Output of a DFT surrogate for known or invented materials

We ran ML-r2SCAN on Na<sub>2</sub>AcBe<sub>4</sub>BO<sub>8</sub> [Pc] (temperature: 300) and found that its isotopically pure average lattice thermal conductivity at room temperature (r2SCAN, BTE) is 3.0 W m⁻¹ K⁻¹.